Estimated by a model fitted to DFT

Crystal & Space group & System & Functional & Remark & Result \\
\hline
cubic GaSb & F$\bar{4}$3m, #216 & diffusion of Ga-site Cu via Ga vacancies, zinc-blende, q=0 & ML-hybrid DFT (HSE06) & - & migration barrier 1.24 eV \\
BeO & P63mc & Sb migration by the interstitial mechanism, wurtzite, charge +5 & surrogate DFT (r2SCAN) & - & migration barrier 3.97 eV \\
ZB GaAs & - & Mg-Sb pair (Mg$_\text{Ga}$–Sb$_\text{Ga}$) & ML-predicted hybrid DFT (HSE06) & - & binding energy (positive if they attract) (between neutral defects) 1.89 eV \\
4H-SiC & - & Mg-Cr pair (Mg$_\text{Si}$–Cr$_\text{i}$) & estimated hybrid DFT (HSE06) & - & binding energy (positive if they attract) (Mg_Si(-1) + Cr_i(+2) → Mg_Si–Cr_i(+1)) 2.24 eV \\
rutile GeO$_2$ & P4$_2$/mnm, #136 & W-Co pair (W$_\text{Ge}$–Co$_\text{i}$) & estimated hybrid DFT (HSE06) & - & binding energy (positive if they attract) (W_Ge(+1) + Co_i(+1) → W_Ge–Co_i(+2)) -0.1 eV \\
monoclinic Ga$_2$O$_3$ & - & W-K pair (W$_\text{Ga}$–K$_\text{i}$) & ML-estimated hybrid DFT (HSE06) & - & binding energy (positive if they attract) (W_Ga(+1) + K_i(+1) → W_Ga–K_i(+2)) -0.34 eV \\
cubic diamond (C) & - & Si-C pair (Si$_\text{C}$–C$_\text{i}$) & estimated hybrid DFT (HSE06) & - & binding energy (positive if they attract) (Si_C(0) + C_i(-1) → Si_C–C_i(-1)) 2.11 eV \\
TaC & Fm-3m & Ag migration by the vacancy mechanism, rock-salt, on Ta's site, paired with a vacancy of Ta & ML-estimated DFT (r2SCAN) & - & migration barrier 4.31 eV \\
cubic Sc2O3 & Ia-3 & Al on Sc's site next to a vacancy of Sc & ML-predicted hybrid DFT (HSE06) & shallow levels aren't counted & transition level below conduction band (+1/0) 4.66 eV \\
m-HfO$_2$ & - & vacancy-K pair (Va$_\text{Hf}$–K$_\text{i}$) & estimated hybrid DFT (HSE06) & - & binding energy (positive if they attract) (Fermi level at the host's own trapped hole's level) 1.61 eV \\
tetragonal HfSiO$_4$ & I4$_1$/amd, #141 & W diffusing interstitially, zircon-type, q=+1 & surrogate DFT (r2SCAN) & - & migration barrier 1.33 eV \\
InP & F-43m & Mn migration by the vacancy mechanism, zinc-blende, on In's site, paired with a vacancy of In, charge -1 & surrogate DFT (r2SCAN) & - & migration barrier 1.85 eV \\
Ge-I & - & La-S pair (La$_\text{Ge}$–S$_\text{Ge}$) & surrogate hybrid DFT (HSE06) & shallow levels aren't counted & transition level below conduction band (+1/0) 0.21 eV \\
bixbyite In2O3 & Ia-3 & Sr on In's site next to interstitial Mn & ML-predicted hybrid DFT (HSE06) & - & binding energy (positive if they attract) (Fermi level at the host's own trapped hole's level) 1.14 eV \\
hexagonal GaN & - & In-Ti pair (In$_\text{Ga}$–Ti$_\text{Ga}$) & ML-hybrid DFT (HSE06) & - & binding energy (positive if they attract) (In_Ga(0) + Ti_Ga(0) → In_Ga–Ti_Ga(0)) 0.05 eV \\
IGZO & #10 & complex formed by lithium incorporated on the gallium sublattice and potassium incorporated on the zinc sublattice, alloy in an ordered configuration & surrogate hybrid DFT (HSE06) & - & binding energy (positive if they attract) (K_Zn(-1) + Li_Ga(-2) → K_Zn–Li_Ga(-3)) -0.55 eV \\